# Output of a DFT surrogate for known or invented materials (not calculations)

CsPbCl6 (C2/c), (11-1) surface by ML-r²SCAN+rVV10 -> surface energy 0.15 J/m2
Ag2HgNSe3Cl (Pmn21), (210) surface by ML-r2SCAN -> surface energy 0.16 J/m2
HfZnN2 (P21, no. 4), (10-2) surface plane by ML-r2SCAN -> surface energy 1.59 J/m2
SnInCu8V2 (P-4m2, no. 115), (112) surface plane by ML-r2SCAN -> surface energy 1.52 J/m2